YCrGe$_2$ in Immm, no. 71, germanium–chromium anti-site defect pair, charge: 0; ML-r²SCAN; defect formation energy E$_{form}$ of a closely spaced antisite pair: 2.1 eV
TiNb$_3$C$_3$ in R3m, no. 160, carbon–niobium anti-site defect pair, charge: 0; ML-r²SCAN; defect formation energy E$_{form}$ of a closely spaced antisite pair: 12.2 eV
SrTiSi$_2$O$_7$ in Cmcm, no. 63, silicon–titanium anti-site defect pair, charge: 0; ML-r²SCAN; defect formation energy E$_{form}$ of a closely spaced antisite pair: 2.5 eV
RhVTe$_2$ in P2$_1$/m, no. 11, rhodium–vanadium anti-site defect pair, charge: 0; ML-r²SCAN; defect formation energy E$_{form}$ of a closely spaced antisite pair: 1.1 eV
MnGe in P2/c, no. 13, germanium–manganese anti-site defect pair, charge: 0; ML-r²SCAN; defect formation energy E$_{form}$ of a closely spaced antisite pair: 1.9 eV
ScSb$_7$Te$_{12}$ in C2/m, no. 12, scandium–antimony anti-site defect pair, charge: 0; ML-r2SCAN+rVV10; defect formation energy E$_{form}$ of a closely spaced antisite pair: -0.1 eV
Fe$_2$AsC in P6$_3$/mmc, no. 194, iron–arsenic anti-site defect pair, charge: 0; ML-r²SCAN; defect formation energy E$_{form}$ of a closely spaced antisite pair: 3.6 eV
Mg$_8$Ti$_8$IrPt$_8$Rh$_7$ in R$\bar{3}$m, no. 166, magnesium–titanium anti-site defect pair, charge: 0; ML-r²SCAN; defect formation energy E$_{form}$ of a closely spaced antisite pair: -0.2 eV
BaGa$_2$Ge$_2$ in I4/mmm, no. 139, gallium–germanium anti-site defect pair, charge: 0; ML-r²SCAN; defect formation energy E$_{form}$ of a closely spaced antisite pair: 0.4 eV
Bi3Mg3O11 in Pn-3, Bi and Mg on each other's sites, charge: 0; ML-r²SCAN; defect formation energy E$_{form}$ of a closely spaced antisite pair: 1.5 eV
ScInWO6 in P-31c, Sc and W on each other's sites, charge: 0; ML-r²SCAN; defect formation energy E$_{form}$ of a closely spaced antisite pair: 1.5 eV
PtGaSe in Pmn21, Pt and Ga on each other's sites, charge: 0; ML-r²SCAN; defect formation energy E$_{form}$ of a closely spaced antisite pair: 2.5 eV